Learned estimates of DFT results for possibly hypothetical materials (not first-principles results).

ML-r²SCAN+rVV10 with HSE06 band edges predicts that a film of trigonal La2O3(01-11) on 1:2 ordered perovskite Ba3MgNb2O9(01-11) has a hole barrier from La2O3 into Ba3MgNb2O9 of 0.51 eV. ML-G0W0 with spin-orbit coupling gives BSe2O4F3 in Pc a predicted VBM–CBM gap of 7.15 eV. ML-r2SCAN predicts that the (210) surface of Hf2FeRu in Fm-3m has a specific surface energy of 2.65 J m⁻². ML-HSE06 on a learned potential's paths predicts that neodymium vacancy migration in dineodymium trisulfide in Fddd (ion charge: 3, path: the easiest) has a migration energy of 1.28 eV. ML-r²SCAN+rVV10 with HSE06 band edges gives Ce(111) on MgF2(110) (rutile structure) an electron barrier height of 1.97 eV. ML-r²SCAN+rVV10 predicts that Ra3SeS2 in P-3m1 has a me* of 0.43 mₑ. ML-r2SCAN predicts that Na2CuInF8 in P-1 has a me* of 13.1 mₑ. ML-r2SCAN gives sodium bismuth double tungstate in I-4 a static relative permittivity of 29.6. ML-r²SCAN+rVV10 gives amorphous Ta0.76Si0.24O2.38 (remark: a learned potential made the glass) an elastic modulus of 83 GPa. ML-r2SCAN predicts that Li2MgRhO4 in P2/m has a predicted VBM–CBM gap of 0.00 eV. ML-r2SCAN predicts that MgRhNi in Cmcm has a predicted VBM–CBM gap of 0.00 eV. ML-r2SCAN predicts that VPt7Co4 in Immm has a bulk modulus K of 233 GPa. ML-r2SCAN gives the (110) surface plane of TiPd2 in Immm a specific surface energy of 1.69 J m⁻². ML-r2SCAN predicts that the (0001) surface of MgIn18Ag2Au6 in P-3m1 has a vacuum work function of 4.00 eV. ML-G0W0 with spin-orbit coupling predicts that SrSe2S in P31m has a predicted VBM–CBM gap of 2.08 eV. ML-r2SCAN gives La4YCuAu6 in P-6c2 a predicted VBM–CBM gap of 0.00 eV. ML-r²SCAN+rVV10 gives RbCuZrS3 in Cmcm (temperature: 300) a direction-averaged phonon thermal conductivity of the isotopically pure crystal at room temperature from the Boltzmann transport equation with r2SCAN of 2.80 W/m-K. ML-r2SCAN gives amorphous S0.61Te0.35W0.04 (remark: a learned potential made the glass) an εs of 15.8. ML-r²SCAN+rVV10 gives the Cr(100)/1L SnO contact a work of adhesion W_adh for rigid separation of 2.53 J m⁻². ML-r2SCAN gives a Vac(C)^0 center in Mo4CP2 in Pbam (C-rich) a formation energy E_f of 0.67 eV. ML-r²SCAN+rVV10 gives I4/mmm Pt2Si(101) on F-43m InP(110) (remark: this method failed a lab check) a work of separation of 1.63 J m⁻². ML-r²SCAN+U predicts that MgFe4(PO4)4 in P1 (at 300 K) has a lattice thermal conductivity κ_pure of isotopically pure material of 3.15 W/m-K. ML-r²SCAN with HSE06's shift predicts that amorphous Ge0.53W0.27Ti0.12Bi0.08O2.23 (remark: a learned potential made the glass; this method failed a lab check) has a predicted Tauc gap of 4.33 eV. ML-r2SCAN predicts that Hf3Rh in P-1 has a shear modulus μ of 41.8 GPa.